# Learned estimates of DFT results for real and hypothetical materials (not first-principles results)

BaY2Si3O10 (space group P-1, triclinic), Y_Ba defect by ML-DD-RSH-CAM (remark: further charges may be stable) → (−1/0) charge transition level above the VBM 7.9 eV
C2/c CaAl4O7(100) on P63/mmc LiNbO2(0001) by ML-r2SCAN+rVV10 with HSE06 band edges → valence band offset Ev(CaAl4O7) − Ev(LiNbO2) -4.4 eV
Mg4Mn3Hg2S9 (space group Pmn21, orthorhombic), Cl_S defect by an ML model of the study of a defect (r2SCAN, against HSE06's band edges) (remark: further charges may be stable) → defect formation energy E_f (EF at midgap, most favorable chemical potentials) 0.5 eV
C (100) [Fd-3m] on Al2O3 (0001) [R-3c] by ML-r2SCAN+rVV10 with HSE06 band edges → valence band offset Ev(C) − Ev(Al2O3) 1.6 eV
CdIrF6 (space group P-31c, trigonal), (10-12) surface plane, from the bulk band edges by ML-r²SCAN → ionization energy 7.4 eV
AlGaAs2/Mg0.9P0.1O1.15 interface by ML-r2SCAN with hybrid band edges (remark: a learned potential made the glass; this method failed a lab check) → conduction-edge offset (Mg0.9P0.1O1.15 relative to AlGaAs2) 1.1 eV
amorphous Sr0.46Y0.3Si0.24O1.39 by an ML model of a learned potential → mass density ρm 4.3 g/cm³
LuHf4Sc3Ag4S16 (space group P-3m1, trigonal) by ML-r²SCAN → static dielectric constant κ 20
Nb2MgRhAs2 (space group Pm, monoclinic) by ML-r²SCAN → modulus of rigidity (G) 63 GPa
monolayer MoS2 on As(01-12) by ML-r2SCAN+rVV10 → unrelaxed interfacial cleavage energy 0.4 J m-2
BO (space group R-3m, rhombohedral) by ML-r2SCAN+rVV10 (remark: without LO-TO splitting) → highest Γ-point phonon frequency 1366 1/cm
SrLaIn3Pt2 (space group Cm, monoclinic) by ML-GGA-PBEsol → room-temperature resistivity 37 micro-ohm cm